Approximate values from a learned model

At the ML-DFT (r2SCAN) level, Hf2TaAl8Ge (Imm2) shows a bulk modulus of 122 GPa. At the ML-DFT (r2SCAN) level, cubic Tl2PaTaO6 (Fm-3m) shows an electronic permittivity of 5.91. According to ML-DFT (r2SCAN), amorphous silicon hafnium oxynitride (Si0.93Hf0.07O1.15N0.567) (remark: a learned potential made the glass) has a static dielectric constant of 5.98. According to ML-DFT (r2SCAN), Y5BeS4 (I4/m) (remark: without LO-TO splitting) has a top optical phonon of 416 cm⁻¹. According to ML-DFT (r2SCAN), monoclinic Zn2Cu4As4S9 (P2_1) (at 300 K) has an isotopically pure lattice thermal conductivity of 3.21 W/(m K). At the ML-r2SCAN, averaged at 300 K, over all directions level, trigonal AcBr2F (P31c) shows a mean hole mass of 2.25 mₑ. At the ML-r2SCAN with HSE06's shift level, amorphous Ni36Al30B23Ca11 oxynitride with 50% N (remark: a learned potential made the glass; this method failed a lab check) shows an estimated Tauc gap of 3.42 eV. According to ML-DFT (r2SCAN), tetragonal YPd2As2 (P4/nmm) has a bulk modulus of 119 GPa. At the ML model of the study of a defect (r2SCAN, against HSE06's band edges, with one trapped carrier's self-interaction removed) level, hydrogen in an interstitial position (H_i) in rocksaline MgWN2 (remark: further charges may be stable) shows a defect's formation energy in mid-gap, under the growth that favours it of 3.47 eV. According to ML-DFT (r2SCAN), monoclinic TiPd3Pt4 (C2/m) has an estimated band gap of 0.00 eV. At the ML-r2SCAN+rVV10 level, amorphous Si59H21C20 at 1.937 g/cm³ (remark: a learned potential made the glass) shows a Young's modulus of 80 GPa. According to ML-DFT (r2SCAN), the (1 0 0) face of tetragonal magnesium indium sulfide (MgIn2S4) (I-4) has an ionization potential of 6.56 eV.